# A fitted model's guesses for possibly hypothetical materials (not simulated directly)

When GeS (100) (Pnma) with a TaN (100) (Fm-3m) overlayer is calculated with ML-r2SCAN+rVV10 with HSE06 band edges (remark: this method failed a lab check), the n-SBH is 0.33 eV.
We ran ML-r2SCAN+rVV10 with HSE06 band edges on Y3TaO7 (010) (C222_1) with a Fe (110) (Im-3m) overlayer, lattice match 2 (remark: this method failed a lab check) and found that its n-SBH is 1.68 eV.
We ran ML-r2SCAN+rVV10 with HSE06 band edges on Mg2V2O7 (001) (P-1) with an Al (111) (Fm-3m) overlayer (remark: this method failed a lab check) and found that its n-SBH is 0.44 eV.
We ran ML-r2SCAN+rVV10 with HSE06 band edges on AgI (110) (F-43m) with a TmTl (100) (Pm-3m) overlayer (remark: this method failed a lab check; 4f levels left out) and found that its n-SBH is 0.41 eV.
When Sr3Ti2O7 (001) (I4/mmm) with a TiAl3 (112) (I4/mmm) overlayer is calculated with ML-r2SCAN+rVV10 with HSE06 band edges (remark: this method failed a lab check), the n-SBH is 0.03 eV.
When Fm-3m Pt(100) on C2/c LiTa3O8(110) is calculated with ML-r2SCAN+rVV10 with HSE06 band edges (remark: this method failed a lab check), the n-SBH is 1.26 eV.
When NaBr (100) (Fm-3m) with a Ni3Si (100) (Pm-3m) overlayer is calculated with ML-r2SCAN+rVV10 with HSE06 band edges (remark: this method failed a lab check), the n-SBH is 1.34 eV.
We ran ML-r2SCAN+rVV10 with HSE06 band edges on I4/mcm Ir3Si(101) on P42/mnm TiO2(101) (remark: this method failed a lab check) and found that its n-SBH is 0.82 eV.
We ran ML-r2SCAN+rVV10 with HSE06 band edges on MgCN2 (01-12) (R-3m) with a CrB (010) (Cmcm) overlayer (remark: this method failed a lab check) and found that its n-SBH is 1.87 eV.
We ran ML-r2SCAN+rVV10 with HSE06 band edges on KSmS2 (10-14) (R-3m) with a Cr2AlC (0001) (P6_3/mmc) overlayer (remark: this method failed a lab check; 4f levels left out) and found that its n-SBH is 0.40 eV.
We ran ML-r2SCAN+rVV10 with HSE06 band edges on SrBiO3 (010) (P2_1/c) with a Fe (110) (Im-3m) overlayer (remark: this method failed a lab check) and found that its n-SBH is 0.00 eV.
When NiBr2 (0001) (R-3m) with a Nb2B3 (010) (Cmcm) overlayer is calculated with ML-r2SCAN+rVV10 with HSE06 band edges (remark: this method failed a lab check), the n-SBH is 1.02 eV.